According to ML-DFT-r2SCAN, SiO₂/HfO₂ (amorphous, oxide dipole layer with Gd/Ga = 75/25) (remark: a learned potential made the glass; this method failed a lab check; the HfO2 is largely crystalline) has a gate threshold voltage shift of -0.345 V.
At the ML-r²SCAN+rVV10 with HSE06 band edges level, the Al₃Sc(111)–β-silicon nitride-structured Si₃N₄(101̄0) interface shows an n-type SBH of 3.07 eV.